Machine-learning estimates, not calculations

orthorhombic SrSn(010)/orthorhombic AlGaN2(100) [wurtzite (11-20)] was studied in ML-estimated r2SCAN+rVV10 (remark: this method failed a lab check: work of separation), where its ideal work of separation (W_sep) equals 0.9 J m⁻².

cubic ZrRh3(100)/tetragonal BaWO4(001) was studied in ML-estimated r2SCAN+rVV10 (remark: this method failed a lab check: work of separation), where its ideal work of separation (W_sep) equals 1.57 J m⁻².

Within ML-estimated r2SCAN+rVV10, cubic HfRu(100)/tetragonal SnF4(001) (remark: this method failed a lab check: work of separation) is found to have an ideal work of separation (W_sep) of 2.6 J m⁻².

bcc Cs(110)/tetragonal SnO2(110) was studied in ML-estimated r2SCAN+rVV10 (remark: this method failed a lab check: work of separation), where its ideal work of separation (W_sep) equals 1.27 J m⁻².